Estimates, from a fitted model

Columns: ML-estimated highest zone-centre phonon frequency [cm⁻¹]; ML-estimated coefficient of thermal expansion [10⁻⁶/K]; ML-estimated melting point [K]
GaBiSeCl4 | 369 20 604
Ba3MnSeS6 | 451 15 1299
HfSe2Br12 | 292 33 476
EuHo2Te4 | 162 12 1671
monoclinic Ti3S4 (C2/m) | 375 13 1718
SrBiO(AsO4) | 872 11 1374
HoSBr | 296 16 1568
NdAl3B4Se0.01O11.99 | 1399 7.0 1554
Ca2GdF8 | 497 15 1237
Li0.2Ag0.8InS2 | 371 11 1143
Ba3FeH8 | 1547 16 1079
Mg0.25Ca0.75F2 | 459 16 1419
Ga0.3Al1.7O3 | 812 6.6 2031
Rb2PdN2 | 1132 26 881
LiCuO2 | 639 18 1146
TmGaGe | 240 15 1393
AlBa3F27Na6Si3 | 753 23 920
Pr3Nb9Fe2Ge2O33 | 902 5.9 1601
Mg0.9Co0.1Pd3O4 | 647 7.8 1634
LaMnBr3 | 217 22 1064
Sr2PtC2 | 1472 13 1576
Na2NiC2 | 1745 24 1150
GdCoO3 | 669 10 2041
NbIrMn4 | 318 13 1752
EuTe0.85Se0.15F | 294 17 1462
LaWGe2 | 266 11 1771
AgCePHO5 | 2009 11 1284
orthorhombic F3Sm0.05Y0.95 (Pnma) | 520 16 1435
Na2CaCl4 | 261 31 875
cubic Al0.12In0.5Ga0.38Ge0.02P0.98 (F-43m) | 415 5.4 1315
Sr2NiWS6 | 444 15 1424
Ag5NI2 (Fm-3m) | 481 21 876